crystal	functional	remark	work of separation [J/m²]
interface between Bi (0001) and Hf-terminated SrHfO3 (101)	ML-r2SCAN+rVV10	this method failed a lab check	0.45
interface between In (101) and Y2SiO5 (−111)	ML-r2SCAN+rVV10	this method failed a lab check	0.68
interface between TiAl (101) and Sr-terminated SrSnO3 (010)	ML-r2SCAN+rVV10	this method failed a lab check	1.28
interface between Ru (0001) and LaGaO3 (100)	ML-r2SCAN+rVV10	this method failed a lab check	1.80
interface between CuPd (110) and diamond-structured C (110)	ML-r2SCAN+rVV10	this method failed a lab check	3.78
interface between Au (111) and Sr2TiO4 (001)	ML-r2SCAN+rVV10	this method failed a lab check	0.82
interface between Bi (0001) and ZnTiO3 (10−14)	ML-r2SCAN+rVV10	this method failed a lab check	0.37
interface between In (101) and Pd-terminated PdCoO2 (0001)	ML-r2SCAN+rVV10	this method failed a lab check	3.70
interface between Ba (110) and AlF3 (10−10)	ML-r2SCAN+rVV10	this method failed a lab check	1.07
interface between Ru (0001) and PbF2 (111)	ML-r2SCAN+rVV10	this method failed a lab check	0.93
interface between Ba (110) and WSi-terminated W5Si3 (110)	ML-r2SCAN+rVV10	this method failed a lab check	2.17
Mo(110) on MgSiN2(100) (β-NaFeO2 structure)	ML-r2SCAN+rVV10	this method failed a lab check	2.71